Machine-learning estimates, not calculations

According to ML-HSE06, a missing selenium atom paired with a manganese atom at an interstitial site in bulk 2H-WSe2 (remark: shallow levels aren't counted) has an energy of the +1/0 transition above the valence band top of 0.97 eV.

At the ML-HSE06 level, barium substituting for gallium paired with a Ca_Ga substitution in wurtzite GaN (space group P63mc) (remark: shallow levels aren't counted) shows a thermodynamic charge transition level (0/-1) from the valence band of 1.06 eV.

At the ML-estimated HSE06 level, Pd substituting for Si paired with the Se-on-Si substitution at nearest-neighbour distance in silicon (remark: shallow levels aren't counted) shows a E(+2/+1) − E_VBM of 0.26 eV.

At the estimated HSE06 level, the Zn_Al-Mn_i complex in wurtzite AlN (remark: shallow levels aren't counted) shows a (+1/0) level measured from the valence band maximum of 2.69 eV.

At the ML-estimated HSE06 level, C at an interstitial site paired with a single Mo atom replacing In at nearest-neighbour distance in bixbyite In2O3 (remark: shallow levels aren't counted) shows a +1/0 level, VBM-referenced of 2.43 eV.

At the surrogate HSE06 level, Lu replacing a Hf atom next to a N interstitial in monoclinic HfO2 (remark: shallow levels aren't counted) shows a (-1/-2) level measured from the valence band maximum of 2.87 eV.

At the ML-estimated r2SCAN level, Ar in interstitial configuration with charge 0 in HfZrO4 (space group Pc) (ordered ferroelectric) shows a hopping barrier for long-range diffusion of 1.52 eV.

According to ML-predicted HSE06, the Si_Al-C_i pair in θ-Al2O3 has a binding energy (positive if they attract) (Si_Al(+1) + C_i(+2) → Si_Al–C_i(+3)) of -0.86 eV.

At the ML-estimated HSE06 level, silicon in place of one carbon atom paired with tellurium on the silicon site in 4H-SiC shows a binding energy for Si_C(0) + Te_Si(+2) → Si_C–Te_Si(+2) of 0.53 eV.

At the surrogate HSE06 level, a complex of substitutional Si on the In sublattice and interstitial Na in InGaZnO4 (space group P2/m) (an ordered alloy) shows an energy lowering upon pairing, Si_In(+1) + Na_i(+1) → Si_In–Na_i(+2) of -0.06 eV.

According to surrogate HSE06, interstitial Ta diffusion in SnO (space group P4/nmm) (tetragonal, charge +2) has a migration energy of 1.28 eV.

At the ML-HSE06 level, Hf on Zn's site next to interstitial Be in zinc-blende ZnSe shows a binding energy of the pair in charge state +2 of 0.53 eV.

According to ML-r2SCAN, niobium migration by the vacancy mechanism in MgO (space group Fm-3m) (rock-salt, on Mg's site, paired with a vacancy of Mg, charge -2) has a migration barrier of 2.69 eV.

At the ML-estimated HSE06 level, a nearest-neighbor pair of Ta in place of one Zr atom and Ta in place of one Zr atom in monoclinic ZrO2 shows a binding energy of the pair in charge state -1 of 0.18 eV.

At the ML-HSE06 level, niobium hopping via vacancies in CaF2 (space group Fm-3m) (fluorite-type, on Ca's site, paired with a vacancy of Ca, charge +1) shows a migration enthalpy of 2.88 eV.

According to estimated r2SCAN, Zr_Zn–V_Zn pair [0] in zinc-blende ZnS has a migration enthalpy of 1.56 eV.